Estimates from a network trained on simulations for known or invented materials (not first-principles results).

Crystal  Space group  Theory  Result
Sc6Ga5Cu10Au15  Amm2  ML-r2SCAN  Drude plasma energy ħΩ_p 3.58 eV
Sr4AgZn  Pmmn  ML-r2SCAN  Drude plasma energy ħΩ_p 2.62 eV
BaAgAuZn  R3m  ML-r2SCAN  Drude plasma energy ħΩ_p 5.02 eV
AgAuMgPd  F-43m  ML-r2SCAN  Drude plasma energy ħΩ_p 7.73 eV
Ce2Nd4ZnNiSe7  P21/m  ML-r2SCAN  Drude plasma energy ħΩ_p 1.02 eV
Au₂Ge₃La₂Pt₂Zr  P4/mmm  ML-r2SCAN  Drude plasma energy ħΩ_p 3.43 eV
BFe₄Th  P6/mmm  ML-r2SCAN  Drude plasma energy ħΩ_p 3.24 eV
NaNi2Si  Fm-3m  ML-r2SCAN  intraband plasma energy at the r2SCAN level 6.10 eV
Ag₄F₂₃K₃Zn₆  Fd-3m  ML-r2SCAN  Drude plasma energy ħΩ_p 0.64 eV
Co₂Ni₉Pd  P4/mmm  ML-r2SCAN  Drude plasma energy ħΩ_p 6.05 eV
BaCa5Au4  C2/m  ML-r2SCAN  Drude plasma energy ħΩ_p 2.75 eV
Ag₂Sc₄Si₇  C2/m  ML-r2SCAN  Drude plasma energy ħΩ_p 2.96 eV